Estimated by a model fitted to DFT

{"formula": "film of CuGaS2(110) on RbErO2(10-14)", "xc": "ML-estimated r²SCAN+rVV10", "work of interfacial separation [J/m²]": 0.78}
{"formula": "film of Nb5Te4(100) on Bi2Te2S(0001)", "xc": "ML-estimated r²SCAN+rVV10", "remark": "this method failed a lab check: work of separation", "work of interfacial separation [J/m²]": 0.18}
{"formula": "film of HfIr3(110) on rhombohedral LaAlO3(11-20)", "xc": "ML-estimated r²SCAN+rVV10", "remark": "this method failed a lab check: work of separation", "work of interfacial separation [J/m²]": 2.31}
{"formula": "film of Hf2Si(001) on ZrB2(10-11)", "xc": "ML-estimated r²SCAN+rVV10", "work of interfacial separation [J/m²]": 4.51}
{"formula": "film of ScB2(10-11) on cubic ZrO2(110)", "xc": "ML-estimated r²SCAN+rVV10", "remark": "this method failed a lab check: work of separation", "work of interfacial separation [J/m²]": 2.04}
{"formula": "film of Nb2AlC(0001) on TiSi2(001) (Fddd)", "xc": "ML-estimated r²SCAN+rVV10", "work of interfacial separation [J/m²]": 4.67}
{"formula": "film of HfC(100) on KErS2(10-11)", "xc": "ML-estimated r²SCAN+rVV10", "remark": "this method failed a lab check: work of separation", "work of interfacial separation [J/m²]": 0.5}
{"formula": "interface between CuZn(110) and TeO2(101) (paratellurite type)", "xc": "ML-estimated r²SCAN+rVV10", "remark": "this method failed a lab check: a work of adhesion's change between two substrates", "work of separation (WoS) [J/m²]": 0.72}
{"formula": "film of YPt3(110) on Ti5Se4(100)", "xc": "ML-estimated r²SCAN+rVV10", "work of interfacial separation [J/m²]": 2.54}
{"formula": "film of TiSi2(010) (Cmcm) on Cr2AlC(0001)", "xc": "ML-estimated r²SCAN+rVV10", "work of interfacial separation [J/m²]": 5.15}
{"formula": "Sr(111) on ThO2(110) (fluorite structure)", "xc": "ML-estimated r²SCAN+rVV10", "remark": "this method failed a lab check: a work of adhesion's change between two substrates", "work of separation (WoS) [J/m²]": 0.9}
{"formula": "film of Cu3Au(111) on NbC(100)", "xc": "ML-estimated r²SCAN+rVV10", "work of interfacial separation [J/m²]": 2.11}
{"formula": "P63/mmc Ti2InN(0001) on F-43m BeTe(110)", "xc": "ML-estimated r²SCAN+rVV10", "remark": "this method failed a lab check: work of separation", "work of interfacial separation [J/m²]": 2.2}
{"formula": "interface between Ru(0001) and Ta-terminated Ta2AlC(0001) (211 MAX type)", "xc": "ML-estimated r²SCAN+rVV10", "remark": "this method has passed no lab check, and failed one on pairs that react", "work of separation (WoS) [J/m²]": 5.97}
{"formula": "film of hexagonal Co(10-10) on c-BN(100)", "xc": "ML-estimated r²SCAN+rVV10", "remark": "this method failed a lab check: work of separation", "work of interfacial separation [J/m²]": 3.09}
{"formula": "film of SmRh(110) on Nd2O3(0001)", "xc": "ML-estimated r²SCAN+rVV10", "remark": "this method failed a lab check: work of separation", "work of interfacial separation [J/m²]": 1.6}
{"formula": "film of Ti2O3(11-20) on Nb(110)", "xc": "ML-estimated r²SCAN+rVV10", "work of interfacial separation [J/m²]": 2.9}
{"formula": "Im-3m Nb(110) on P4/mmm FePt(001)", "xc": "ML-estimated r²SCAN+rVV10", "work of interfacial separation [J/m²]": 5.58}
{"formula": "film of HfIr3(110) on Cd(10-11)", "xc": "ML-estimated r²SCAN+rVV10", "work of interfacial separation [J/m²]": 3.51}
{"formula": "film of Ti2N(111) on InPO4(112)", "xc": "ML-estimated r²SCAN+rVV10", "remark": "this method failed a lab check: work of separation", "work of interfacial separation [J/m²]": 2.84}
{"formula": "film of monoclinic MoO2(010) on ScSb(100)", "xc": "ML-estimated r²SCAN+rVV10", "work of interfacial separation [J/m²]": 1.22}
{"formula": "film of RuO2(100) on Nb3Te4(10-10)", "xc": "ML-estimated r²SCAN+rVV10", "work of interfacial separation [J/m²]": 1.76}
{"formula": "P63/mmc Os(0001) on P3121 Se(10-10)", "xc": "ML-estimated r²SCAN+rVV10", "remark": "this method failed a lab check: work of separation", "work of interfacial separation [J/m²]": 2.77}
{"formula": "film of NdGa2(10-11) on Pd4Se(100)", "xc": "ML-estimated r²SCAN+rVV10", "work of interfacial separation [J/m²]": 3.55}